Estimated by a model fitted to DFT

At the surrogate HSE level, the gallium-phosphorus pair (Ga$_{Si}$–P$_{Si}$) in β-Si$_3$N$_4$ (P6$_3$/m) (remark: shallow levels aren't counted) shows a transition level above valence band (0/-2) of 4.54 eV.